Estimates for ideal, clean interfaces

Q: What does ML-predicted r2SCAN+rVV10 give for ScN(001) (rock salt structure) covered by Li(110) (remark: this method failed its lab check)?
A: The W_sep is 1.14 J m⁻².

Q: What does ML-predicted r2SCAN+rVV10 give for La(111) on Mo2N(100) (anti-anatase structure) (remark: this method has passed no lab check, and failed one on pairs that react)?
A: The W_sep is 2.56 J m⁻².

Q: What does ML-predicted r2SCAN+rVV10 give for CuAl2(101) with a MgPd(111) overlayer?
A: The W_sep is 3.03 J m⁻².

Q: What does ML-predicted r2SCAN+rVV10 give for PtAs2(110) with a hexagonal MoTe2(0001) overlayer?
A: The W_sep is 0.37 J m⁻².

Task: estimate the ML-predicted r2SCAN+rVV10 result for Zr3GeO8(101) with an Ir3Si4(100) overlayer (remark: this method failed a lab check: work of separation).
Answer: W_sep 2.26 J m⁻²

Q: What does ML-predicted r2SCAN+rVV10 give for NaMgF3(010) with a La2Si2O7(011) overlayer?
A: The W_sep is 1.01 J m⁻².

Q: What does ML-predicted r2SCAN+rVV10 give for V(110) on IrO2(110) (rutile structure) (remark: this method has passed no lab check, and failed one on pairs that react)?
A: The W_sep is 5.59 J m⁻².

Task: estimate the ML-predicted r2SCAN+rVV10 result for Cs2Se3(110) with a Nb6C5(110) overlayer (remark: this method failed a lab check: work of separation).
Answer: W_sep 2.34 J m⁻²

Task: estimate the ML-predicted r2SCAN+rVV10 result for AlGaN2(110) [wurtzite (10-10)] with a ThNi2(10-11) overlayer (remark: this method failed a lab check: work of separation).
Answer: W_sep 2.89 J m⁻²

Task: estimate the ML-predicted r2SCAN+rVV10 result for Sn2S3(001) with a ScS(100) overlayer (remark: this method failed a lab check: work of separation).
Answer: W_sep 0.85 J m⁻²

Task: estimate the ML-predicted r2SCAN+rVV10 result for BaH2(100) with a TaB2(10-11) overlayer (remark: this method failed a lab check: work of separation).
Answer: W_sep 1.68 J m⁻²

Q: What does ML-predicted r2SCAN+rVV10 give for Im-3m Nb(110) on R-3m CuInO2(01-12) (remark: this method failed a lab check: work of separation)?
A: The W_sep is 2.61 J m⁻².

Q: What does ML-predicted r2SCAN+rVV10 give for Sn(100) with a Lu(0001) overlayer?
A: The W_sep is 2.64 J m⁻².

Q: What does ML-predicted r2SCAN+rVV10 give for RbHoS2(0001) with an Y3Ge4(001) overlayer (remark: this method failed a lab check: work of separation)?
A: The W_sep is 0.29 J m⁻².

Q: What does ML-predicted r2SCAN+rVV10 give for Pm-3n Mo3Si(110) on Cmcm SrSn(010)?
A: The W_sep is 1.81 J m⁻².

Q: What does ML-predicted r2SCAN+rVV10 give for AlP(111)A with a HfSe2(0001) overlayer?
A: The W_sep is 0.52 J m⁻².

Task: estimate the ML-predicted r2SCAN+rVV10 result for Ni(111) with a Ru5Si3(110) overlayer.
Answer: W_sep 4.06 J m⁻²

Q: What does ML-predicted r2SCAN+rVV10 give for CaZrO3(010) with an As2Te3(100) overlayer?
A: The W_sep is 0.33 J m⁻².

Q: What does ML-predicted r2SCAN+rVV10 give for NaCl(100) with a PrH2(111) overlayer (remark: this method failed a lab check: work of separation)?
A: The W_sep is 0.23 J m⁻².

Q: What does ML-predicted r2SCAN+rVV10 give for LiAlSi(100) with a SrNbO3(101) overlayer (remark: this method failed a lab check: work of separation)?
A: The W_sep is 2.22 J m⁻².

Q: What does ML-predicted r2SCAN+rVV10 give for FeSe2(101) with a NdOBr(001) overlayer?
A: The W_sep is 0.48 J m⁻².

Task: estimate the ML-predicted r2SCAN+rVV10 result for NbRu(111) with a hexagonal La(0001) overlayer.
Answer: W_sep 3.72 J m⁻²

Q: What does ML-predicted r2SCAN+rVV10 give for P213 RhSi(110) on Fm-3m Pd(110)?
A: The W_sep is 4.21 J m⁻².

Q: What does ML-predicted r2SCAN+rVV10 give for B6O(10-11) with a BeSiN2(010) overlayer?
A: The W_sep is 2.78 J m⁻².

Task: estimate the ML-predicted r2SCAN+rVV10 result for ZrH2(101) with a LaRu2(100) overlayer.
Answer: W_sep 2.49 J m⁻²

Task: estimate the ML-predicted r2SCAN+rVV10 result for KMgF3(100) with a Co2AlSi2(01-11) overlayer (remark: this method failed a lab check: work of separation).
Answer: W_sep 0.68 J m⁻²

Q: What does ML-predicted r2SCAN+rVV10 give for ZrSi(111) (FeB structure) covered by Ca(111) (remark: this method has passed no lab check, and failed one on pairs that react)?
A: The W_sep is 1.85 J m⁻².

Q: What does ML-predicted r2SCAN+rVV10 give for NiAl(110) on Pt-ended PtCoO2(0001) (delafossite structure) (remark: this method has passed no lab check, and failed one on pairs that react)?
A: The W_sep is 5.41 J m⁻².

Q: What does ML-predicted r2SCAN+rVV10 give for ScAlO3(100) with a ScNbO4(110) overlayer?
A: The W_sep is 1.78 J m⁻².

Task: estimate the ML-predicted r2SCAN+rVV10 result for AlInAs2(112) [zincblende (110)] with a Sr3SiO(001) overlayer.
Answer: W_sep 1.22 J m⁻²

Q: What does ML-predicted r2SCAN+rVV10 give for Pr2O2Se(01-11) with a Sc2C(01-11) overlayer (remark: this method failed a lab check: work of separation)?
A: The W_sep is 1.54 J m⁻².

Q: What does ML-predicted r2SCAN+rVV10 give for CaGa2As2(11-20) with a MoGe2(001) overlayer (remark: this method failed a lab check: work of separation)?
A: The W_sep is 1.7 J m⁻².